Predictions of a model fitted to DFT for known or invented materials (not first-principles results)

Calculations on a-Se$_{0.41}$Ga$_{0.35}$S$_{0.24}$ with ML-r2SCAN+rVV10 (remark: a learned potential made the glass) yield a formation energy per atom (E$_{form}$) of -0.5 eV per atom.
Calculations on a-Zn$_{0.77}$Mg$_{0.2}$In$_{0.03}$O$_{1.02}$ with ML-r2SCAN+rVV10 (remark: a learned potential made the glass) yield a formation energy per atom (E$_{form}$) of -1.8 eV per atom.